Surrogate-model predictions

| Compound | Functional | Remark | Result |
|---|---|---|---|
| ZrSi (010) grown on Cu (110) | ML-r²SCAN+rVV10 | - | work of separation per unit area 2.77 J m-2 |
| Pt$_2$Si$_3$ (10$\bar{1}$0) grown on Co$_3$O$_4$ (100) | ML-r²SCAN+rVV10 | this method failed a lab check: work of separation | work of separation per unit area 3.29 J m-2 |
| LuMg (100) grown on ZrGe$_2$ (010) | ML-r²SCAN+rVV10 | - | work of separation per unit area 3.67 J m-2 |
| Sr(111) on Al2O3(0001) (corundum structure) | ML-r²SCAN+rVV10 | this method failed a lab check: a work of adhesion's change between two substrates | interface separation energy 1.54 J m-2 |
| Nb$_3$Te (111) grown on Si (111) | ML-r²SCAN+rVV10 | this method failed a lab check: work of separation | work of separation per unit area 3.73 J m-2 |
| LaNi$_2$ (100) grown on LaRh (010) | ML-r²SCAN+rVV10 | - | work of separation per unit area 1.87 J m-2 |
| I-42d AgGaSe2(101) on Fm-3m PbSe(110) | ML-r²SCAN+rVV10 | - | work of separation per unit area 0.5 J m-2 |
| Fm-3m LaS(100) on F-43m ZnSe(110) | ML-r²SCAN+rVV10 | this method failed a lab check: work of separation | work of separation per unit area 0.87 J m-2 |
| P63/mmc Co(0001) on P213 CoSi(110) | ML-r²SCAN+rVV10 | - | work of separation per unit area 3.7 J m-2 |
| Ru (10$\bar{1}$0) grown on AlB2-type YSi$_2$ (10$\bar{1}$1) | ML-r²SCAN+rVV10 | - | work of separation per unit area 3.94 J m-2 |
| Cr (110) coating on monazite-type LaPO$_4$ (010) | ML-r²SCAN+rVV10 | this method failed a lab check: a work of adhesion's change between two substrates | interface separation energy 0.84 J m-2 |
| NbPd$_3$ (112) grown on ZrGe (010) | ML-r²SCAN+rVV10 | - | work of separation per unit area 3.25 J m-2 |
| PrHg (110) grown on MgAu (100) | ML-r²SCAN+rVV10 | - | work of separation per unit area 2.07 J m-2 |
| AuSn (10$\bar{1}$0) grown on PtTe (0001) | ML-r²SCAN+rVV10 | - | work of separation per unit area 0.71 J m-2 |
| CuInTe$_2$ (110) grown on SiC (110) (F$\bar{4}$3m) | ML-r²SCAN+rVV10 | - | work of separation per unit area 1.44 J m-2 |
| Ag$_2$GeS$_3$ (100) grown on Y$_2$GeO$_5$ (10$\bar{1}$) | ML-r²SCAN+rVV10 | - | work of separation per unit area 0.69 J m-2 |